A machine-learned model estimated all of the following values to approximate the stated functional; they are not calculations or measurements. Some random noise has been added.

The ML-HSE06 prediction for the pairing energy (isolated neutral defects minus neutral pair, positive if bound) of substitutional Sn on the Cd site immediately neighbouring an extra Au atom between lattice sites in CdTe (F-43m) is 0.7 eV.
We consider the Li interstitial next to Ni at an interstitial site in rutile SnO2, for which the ML-HSE06 pair stabilization energy (energy saved by combining two neutral defects into a neutral complex) is 0.42 eV.
For the nearest-neighbour configuration of the Al_i defect and a single Pd atom replacing Al in Al2O3 (R-3c), the complex binding energy (sum of the two neutral formation energies minus that of the neutral pair) expected from ML-HSE06 is 4.5 eV.
The ML-HSE06 functional places the pair binding strength (energy by which the neutral pair lies below its separate neutral constituents) for the first-neighbour pair formed by the Cl-on-O substitution and a single vanadium interstitial in La2O3 at about 0.4 eV.
Going by ML-HSE06, the pairwise binding energy for bulk 2H-WSe2 in which the Se monovacancy has captured interstitial Au (remark: all defects neutral) should be 2.8 eV.
For the pairing energy (isolated neutral defects minus neutral pair, positive if bound) of the 1NN complex of the Zn_i defect with an extra Cl atom between lattice sites in BAs (F-43m), ML-HSE06 yields 1.3 eV.
According to ML-HSE06, the pairwise binding energy for a single Cr atom replacing Mo and one Br atom in place of a host S atom in adjacent positions in the bulk 2H-MoS2 lattice (remark: all defects neutral) equals 1.5 eV.
Note on the Y_Mo substitutional defect next to the S vacancy in bulk 2H-MoS2: defect binding energy (pair and separate parts all uncharged, positive means bound) with ML-HSE06 is 2.0 eV.
With exchange and correlation described by ML-HSE06, the defect-pair binding energy for F on the Se sublattice immediately neighbouring an empty Se lattice site in bulk 2H-WSe2 (remark: all defects neutral) is 0.2 eV.
